Estimates for ideal, clean interfaces

According to ML-predicted r2SCAN+rVV10, PtGe(001) [Pnma]/CrB(021) [Cmcm] has an ideal work of separation (W_sep) of 3.57 J m-2.
At the ML-predicted r2SCAN+rVV10 level, I-42d CuInSe2(101) on R-3m RbYS2(0001) shows an ideal work of separation (W_sep) of 0.27 J m-2.